{"formula": "Y8PtIn2", "sg": "Amm2", "xc": "ML-r2SCAN", "bulk modulus B [GPa]": 55}
{"formula": "Fm-3m ThN(100) on C2/c ZrMo2O8(001)", "xc": "ML-r²SCAN+rVV10", "remark": "this method failed a lab check", "W_sep [J m⁻²]": 2.9}
{"formula": "Ga2Sc2SiO8", "sg": "C2/m", "xc": "ML-HSE06", "predicted E_gap [eV]": 5.2}
{"formula": "Li5AlSe4", "sg": "P-42m", "case": "(110)-oriented surface", "xc": "ML-r²SCAN+rVV10", "ionization potential [eV]": 5.4}
{"formula": "CsTlPaCl6", "sg": "C2/c", "xc": "ML-r²SCAN+U", "average electron effective mass [m_0]": 29}
{"formula": "Ga3Au5O12", "sg": "C2/c", "xc": "ML-r2SCAN", "predicted E_gap [eV]": 1.4}
{"formula": "amorphous SiO2–HfO2 dielectric stack incorporating a layer of Nd–Mg–O with cation fractions of 75% Nd and 25% Mg", "xc": "ML-r2SCAN", "remark": "a learned potential made the glass; this method failed a lab check; the HfO2 is largely crystalline", "ΔVth [V]": -0.54}
{"formula": "Ba4GeSe6", "sg": "Cc", "xc": "ML-r²SCAN+rVV10", "average electron effective mass [m_0]": 0.8}
{"formula": "interface between ErSi and ZnO(0001)", "xc": "ML-r2SCAN", "interface energy E_int [J m⁻²]": -5.1}
{"formula": "Hg2MgTe3", "sg": "Cc", "case": "Ag interstitial (Ag_i)", "xc": "an ML model of the study of a defect (r²SCAN+rVV10, against HSE06's band edges)", "remark": "further charges may be stable", "defect formation energy for a midgap Fermi level, minimized over the allowed atomic chemical potentials [eV]": 0.4}
{"formula": "Al2Ru3RhGe2", "sg": "Pn-3m", "xc": "ML-r2SCAN", "predicted E_gap [eV]": 0.0}
{"formula": "V2Be3Rh", "sg": "P63/mmc", "case": "(11-20)-oriented surface", "xc": "ML-PBEsol", "specific surface energy [J m⁻²]": 2.8}